Estimated by a model fitted to DFT

Crystal, Theory, Remark, Interfacial work of separation [J m-2]
Zn(0001) on YPO4(100) (zircon structure), ML-predicted r2SCAN+rVV10, this method failed a lab check: a work of adhesion's change between two substrates, 0.47
cubic TaC (100)/tetragonal MnAl (001) interface, ML-predicted r2SCAN+rVV10, -, 3.09
antiperovskite Ti3AlN (111)/CrB-type NiB (110) interface, ML-predicted r2SCAN+rVV10, -, 4.44
P6/mmm YSi2(11-20) on Cmc21 Rb2Se3(110), ML-predicted r2SCAN+rVV10, this method failed a lab check: work of separation, 0.59
P42/mnm CoF2(110) on Fddd BaAu2P4(001), ML-predicted r2SCAN+rVV10, -, 0.76
cubic NiAl (110)/mullite-type Bi2Al4O9 (100) interface, ML-predicted r2SCAN+rVV10, this method failed a lab check: work of separation, 0.34
tetragonal Ti3Ge (110)/A15 Nb3Au (110) interface, ML-predicted r2SCAN+rVV10, -, 3.92
Pm-3m YB6(110) on Pm-3m FeNi3(110), ML-predicted r2SCAN+rVV10, -, 3.93